Values estimated by a neural network for real and hypothetical materials (not calculations):

ML-r2SCAN meta-GGA run on In3Ta/a-Al2O3 gate stack (remark: a learned potential made the glass; this method failed a lab check) finished: effective work function of the metal on the dielectric = 4.1 eV
ML-r2SCAN+rVV10 run on Ba4P2Te [I-42d], (100) surface finished: IP = 3.5 eV